crystal	space group	functional	E$_{form}$ [eV per atom]
Y$_5$Co$_2$NiTe$_3$	I4/mcm	ML-PBEsol	-0.84
Mg4Ag2Au	R-3m	ML-r2SCAN	-0.27
Cs$_3$Y$_3$NpSe$_8$	R-3m	ML-r2SCAN+rVV10	-1.97
SrIn5GeBiO12	R3m	ML-HSE06	-1.68